Estimates for ideal, clean interfaces

ML-estimated r2SCAN+rVV10 gives cubic lithium telluride (110) grown on NaCl-type lutetium nitride (100) an ideal work of separation of 0.58 J/m^2. ML-estimated r2SCAN+rVV10 gives cubic HfRu (110) grown on cubic scandium trialuminide (110) an ideal work of separation of 3.31 J/m^2. ML-estimated r2SCAN+rVV10 predicts that tetragonal TiAlN2 (110) [rock salt (100)] grown on rutile-type ruthenium dioxide (100) has an ideal work of separation of 2.78 J/m^2. ML-estimated r2SCAN+rVV10 predicts that Cmcm CrB(010) on Pnma AlO2H(100) (remark: this method failed a lab check: work of separation) has an ideal work of separation of 1.07 J/m^2. ML-estimated r2SCAN+rVV10 predicts that chromium (110)/hafnium oxide (100) (polar orthorhombic hafnia structure) (remark: this method failed a lab check: a work of adhesion's change between two substrates) has an ideal work of separation of 2.21 J/m^2. ML-estimated r2SCAN+rVV10 gives hexagonal Ta2GaC (0001) grown on rhombohedral perovskite praseodymium aluminate (0001) (remark: this method failed a lab check: work of separation) an ideal work of separation of 1.84 J/m^2. ML-estimated r2SCAN+rVV10 gives cubic scandium trialuminide (110) grown on tetragonal barium molybdate (001) (remark: this method failed a lab check: work of separation) an ideal work of separation of 1.23 J/m^2. ML-estimated r2SCAN+rVV10 predicts that cubic strontium titanate (110) grown on cubic tin telluride (110) has an ideal work of separation of 0.44 J/m^2. ML-estimated r2SCAN+rVV10 gives Pn-3m Ag2O(110) on P-4m2 InGaAs2(100) [zincblende (110)] an ideal work of separation of 1.37 J/m^2. ML-estimated r2SCAN+rVV10 predicts that Pm-3m HoTl(110) on Im-3m W(111) has an ideal work of separation of 3.46 J/m^2. ML-estimated r2SCAN+rVV10 predicts that tetragonal zinc germanium phosphide (101) grown on tetragonal copper gallium sulfide (101) has an ideal work of separation of 1.08 J/m^2. ML-estimated r2SCAN+rVV10 predicts that Fd-3m MgCu2(100) on P4/mmm NbIr(101) has an ideal work of separation of 3.25 J/m^2.